Estimates for ideal, clean interfaces

* hafnium monosilicide (110) (Pnma) grown on zinc pyrovanadate (021) (C2/m): ML-estimated r²SCAN+rVV10 (remark: this method failed a lab check: work of separation) interface separation energy 1.79 J/m²
* I4/m Ti4O5(101) on Pm-3m SrHg(110): ML-estimated r²SCAN+rVV10 interface separation energy 1.74 J/m²
* LaRh(001) (Cmcm) grown on Gd2BiO2(001) (I4/mmm): ML-estimated r²SCAN+rVV10 interface separation energy 2.37 J/m²
* iron diselenide (001) (Pnnm) grown on potassium oxide (110) (Fm-3m): ML-estimated r²SCAN+rVV10 interface separation energy 0.91 J/m²
* P63/mmc Mg(10-10) on P-3m1 SiTe2(0001): ML-estimated r²SCAN+rVV10 interface separation energy 1.19 J/m²
* LuMg(100) (Pm-3m) grown on bismuth oxyfluoride (001) (P4/nmm): ML-estimated r²SCAN+rVV10 (remark: this method failed a lab check: work of separation) interface separation energy 1.79 J/m²
* platinum(110) (Fm-3m) grown on Ho2O2Se(01-11) (P-3m1): ML-estimated r²SCAN+rVV10 (remark: this method failed a lab check: work of separation) interface separation energy 1.91 J/m²
* niobium arsenide (101) (I4_1md) grown on gallium antimonide (110) (F-43m): ML-estimated r²SCAN+rVV10 (remark: this method failed a lab check: work of separation) interface separation energy 1.64 J/m²
* palladium(110) (Fm-3m) grown on gallium selenide (0001) (P6_3/mmc): ML-estimated r²SCAN+rVV10 (remark: this method failed a lab check: work of separation) interface separation energy 1.13 J/m²
* lanthanum tristannide (100) (Pm-3m) grown on palladium silicide (10-10) (P-62m): ML-estimated r²SCAN+rVV10 interface separation energy 2.56 J/m²
* B-terminated magnesium diboride (10−14) (aluminium diboride type)–iridium(001) interface: ML-estimated r²SCAN+rVV10 (remark: this method has passed no lab check, and failed one on pairs that react) work of interfacial separation per unit area 4.21 J/m²
* zinc gallate (110) (Fd-3m) grown on potassium telluride (110) (Fm-3m): ML-estimated r²SCAN+rVV10 interface separation energy 0.93 J/m²
* niobium nitride (100) (Fm-3m) grown on barium hydride (011) (Pnma): ML-estimated r²SCAN+rVV10 (remark: this method failed a lab check: work of separation) interface separation energy 1.3 J/m²
* iridium(111) (Fm-3m) grown on aluminum phosphide (110) (F-43m): ML-estimated r²SCAN+rVV10 (remark: this method failed a lab check: work of separation) interface separation energy 3.21 J/m²
* magnesium antimonate (101) (P4_2/mnm) grown on silver orthosilicate (110) (P4_2/n): ML-estimated r²SCAN+rVV10 interface separation energy 1.41 J/m²
* magnesium tungstate (−111) (wolframite type)–silver(111) interface: ML-estimated r²SCAN+rVV10 (remark: this method failed a lab check: a work of adhesion's change between two substrates) work of interfacial separation per unit area 0.52 J/m²